Values estimated by a neural network for possibly hypothetical materials (not simulated directly):

[ML-r²SCAN+rVV10] C2/m Sb2AsS2(20-1) on Fm-3m CaO(100), fit 2 (remark: this method failed a lab check): interface separation energy = 0.44 J m-2
[ML-r²SCAN+rVV10] monoclinic AlNbO4 (001) with a cubic PbS (111) overlayer (remark: this method failed a lab check): interface separation energy = 0.23 J m-2
[ML-r²SCAN+rVV10] cubic Lu2O3 (100) with a monoclinic TaAs2 (20-1) overlayer (remark: this method failed a lab check): interface separation energy = 1.24 J m-2
[ML-r²SCAN+rVV10] monoclinic ScAl3N4 (010) [wurtzite (11-20)] with a L12 VRh3 (100) overlayer (remark: this method failed a lab check): interface separation energy = 3.16 J m-2
[ML-r²SCAN+rVV10] trigonal Hf2N2S (01-11) with a cubic AgBr (110) overlayer (remark: this method failed a lab check): interface separation energy = 0.78 J m-2
[ML-r²SCAN+rVV10] cubic InSb (100) with an AlB2-type YSi2 (10-11) overlayer (remark: this method failed a lab check): interface separation energy = 0.96 J m-2
[ML-r²SCAN+rVV10] tetragonal BaS3 (100) with a fcc Cu (111) overlayer (remark: this method failed a lab check): interface separation energy = 1.54 J m-2
[ML-r²SCAN+rVV10] tetragonal Ta2Se (001) with a hexagonal Re (10-10) overlayer (remark: this method failed a lab check): interface separation energy = 1.64 J m-2
[ML-r²SCAN+rVV10] tetragonal AgAlS2 (101) with a hexagonal V2AlC (10-10) overlayer (remark: this method failed a lab check): interface separation energy = 1.29 J m-2
[ML-r²SCAN+rVV10] B2 ZrOs (100) with a cubic CdTe (111)B overlayer, fit 3 (remark: this method failed a lab check): interface separation energy = 2.78 J m-2
[ML-r²SCAN+rVV10] P6/mmm YB2(10-11) on Pnma NiGe(001) (remark: this method failed a lab check): interface separation energy = 2.60 J m-2
[ML-r²SCAN+rVV10] tetragonal AgLaOS (001) with an α-Nd2S3 (100) overlayer (remark: this method failed a lab check): interface separation energy = 0.92 J m-2